Surrogate-model predictions for possibly hypothetical materials (not first-principles results).

In2TaAl [Fm-3m], (110) surface by ML-PBEsol -> surface formation energy 0.8 J m⁻²
β-Ga₂O₃/β-(Al₀.₁₂₅Ga₀.₈₇₅)₂O₃ interface, pseudomorphic on β-AlIn₀.₂₅Ga₀.₇₅O₃(−201) by an ML model of a dielectric-dependent hybrid+SOC (remark: this method failed a lab check) -> valence band offset ΔEv (positive if lower in β-Al₀.₂₅Ga₁.₇₅O₃) 0.0 eV
tungsten(110) in contact with titanium monosilicide (110) (FeB type) by ML-r2SCAN+rVV10 (remark: this method failed a lab check) -> W_sep 4.1 J m⁻²
Ag2 Al1 Ga1 Sr1 [Imm2] by ML-r2SCAN -> formation energy per atom -0.3 eV per atom
amorphous 51Bi₂O₃-40La₂O₃-9Al₂O₃ (mol%) by ML-r2SCAN (remark: a learned potential made the glass) -> static dielectric constant 22
film of ScAu on germanium(100) by ML-r2SCAN with HSE06 band edges (remark: this method failed a lab check) -> electron barrier height 0.2 eV
AgBi(SeO4)2 [I-4], Ca on Ag's site, in the growth that favours it most by ML-r2SCAN+rVV10 with HSE06 band edges (remark: further charges may be stable) -> formation energy (EF = Eg/2) 0.6 eV
amorphous 43SnO₂-27MgO-20ZnO-10TeO₂ (mol%) by ML-r2SCAN+rVV10 (remark: a learned potential made the glass) -> modulus of elasticity in tension 113 GPa
Ag2 Ge1 Mn1 S4 [I-42m], neutral missing sulfur atom, S-rich chemical potentials by ML-r2SCAN+rVV10 -> E_form 2.1 eV
monolayer PtTe2 on Co(0001) by ML-r2SCAN+rVV10 with HSE06 band edges (remark: this method failed a lab check) -> electron barrier height 0.9 eV
amorphous Sr₀.₆₁Si₀.₃₉O₁.₀₆₃N₀.₂₁₈ by ML-r2SCAN (remark: a learned potential made the glass) -> formation energy -2.8 eV per atom
amorphous Al₂₉S₆₀Te₁₁ by ML-r2SCAN with HSE06's shift (remark: a learned potential made the glass; this method failed a lab check) -> estimated Tauc bandgap Eg 1.8 eV
Ag1 Ba2 Bi1 [Fm-3m], temp. 300 K by ML-r2SCAN+rVV10 -> lattice contribution to thermal conductivity in the isotopically pure limit 0.9 W/(m K)
Cd1 Mg4 S1 Te4 [Imm2], missing magnesium atom by ML-r2SCAN+rVV10 with HSE06 band edges (remark: further charges may be stable) -> (0/-) defect level above the top of the valence band 1.0 eV
monolayer WSSe (S side down) in contact with zinc(10-10) by ML-r2SCAN+rVV10 -> unrelaxed separation energy per unit area 0.4 J m⁻²
Ag2HfTeO6 [R3], V on Hf's site by an ML model of the study of a defect (r2SCAN, against HSE06's band edges, with one trapped carrier's self-interaction removed) (remark: further charges may be stable) -> E_form (mid-gap Fermi level, growth conditions favoring the defect) 1.1 eV
antimony(0001) in contact with strontium oxide (001) (rock salt type) by ML-r2SCAN+rVV10 with HSE06 band edges -> electron barrier height 3.5 eV
SnSb₂Te₄(0001)/Na₂HgO₂(001) heterojunction by ML-r2SCAN+rVV10 with HSE06 band edges -> valence band offset ΔEv (positive if lower in Na₂HgO₂) 0.4 eV
Cd1 Mo3 O12 Zn2 [C2/c], neutral missing oxygen atom, O-rich chemical potentials by ML-r2SCAN -> E_form 4.2 eV
amorphous 92.5SiO₂-6.5Al₂O₃-1.1La₂O₃ (mol%) by ML-r2SCAN (remark: a learned potential made the glass) -> formation energy -3.0 eV per atom
KTa0.5Nb0.5O3/K0.5Ag0.5NbO3 on KTaO3(001) by an ML model of a dielectric-dependent hybrid+SOC (remark: this method failed a lab check) -> valence band offset ΔEv (positive if lower in K₀.₅Ag₀.₅NbO₃) -0.4 eV
amorphous Hf73Ba27 oxide by ML-r2SCAN+rVV10 (remark: a learned potential made the glass) -> formation energy -3.6 eV per atom
Sr2ZnO3 [C2/c], (001) surface by ML-r2SCAN -> ionization potential 4.4 eV
Al3 Cu1 S4 Te1 [P1], (010) face by ML-r2SCAN -> surface formation energy 0.5 J m⁻²
chromium tetraboride (101)/Ge₂As₂Te₅(0001) stack by ML-r2SCAN+rVV10 with HSE06 band edges (remark: this method failed a lab check) -> electron barrier height 0.1 eV
Al3 Cu1 N4 [P3m1] by ML-r2SCAN -> estimated E_gap 0.0 eV
Ca4 Nb2 O9 [P-3c1] by ML-r2SCAN -> modulus of rigidity 54 GPa
LaAl0.25Y0.75O3/NaSbO3 on LaSc0.25In0.75O3(001) by an ML model of a dielectric-dependent hybrid+SOC (remark: this method failed a lab check) -> conduction band offset ΔEc (positive if lower in LaAl₀.₂₅Y₀.₇₅O₃) -4.0 eV
Hf1 Hg1 O8 Ta2 [C2/c] by ML-HSE06 -> εs 23
O8 W2 Zr1 [C2/m], temp. 300 K by ML-r2SCAN -> lattice contribution to thermal conductivity in the isotopically pure limit 3.0 W/(m K)
CuV2(PO4)3 [C2], O vacancy, in the growth that favours it most by ML-r2SCAN with HSE06 band edges (remark: further charges may be stable) -> formation energy (EF = Eg/2) 1.8 eV
film of trimolybdenum phosphide on AlGaAs₂(110) by ML-r2SCAN -> areal energy density of the interface 1.3 J m⁻²